Surrogate-model predictions

estimated HSE06 gives a Hf–Te defect pair (Hf(Ga)–Te(O)) in beta-Ga2O3 [C2/m, monoclinic] a binding energy (positive if they attract) (Hf_Ga(+1) + Te_O(+2) → Hf_Ga–Te_O(+3)) of -0.8 eV. estimated HSE06 predicts that a Be–Zr defect pair (Be(In)–Zr(In)) in bixbyite In2O3 has a binding energy (positive if they attract) (Be_In(0) + Zr_In(+1) → Be_In–Zr_In(+1)) of 0.2 eV.